Learned estimates of DFT results for possibly hypothetical materials:

[ML-HSE06 hybrid DFT] CsLaSe2 [R-3m]: optical refractive index = 2.2
[ML-r²SCAN shifted to the HSE06 gap] CsNaHfCl6 [P312]: refractive-index anisotropy at 589 nm = 0.0025
[ML-r²SCAN+rVV10 and r²SCAN] BaLi2SnSeS3 [I-42m]: highest polar LO phonon frequency = 411 cm^-1
[ML-r2SCAN meta-GGA] Nd2Cu(SeO3)4 [P21/c]: S-wave velocity VS = 2.2 km/s
[ML-r2SCAN meta-GGA] MgZn2-type TbRe2: Im ε_inter at ħω = 5 eV = 10
[ML-HSE06 hybrid DFT] Lu3NdO6 [R-3] (remark: 4f levels left out): predicted minimum direct energy gap = 5.6 eV
[ML-r2SCAN meta-GGA] Ba5In3Te5As5 [R-3m]: reflectivity below the band gap = 0.25
[ML-r²SCAN+U] Mg2CrV3O8 [R-3]: logarithmic volume derivative of the magnetic moment = 0.2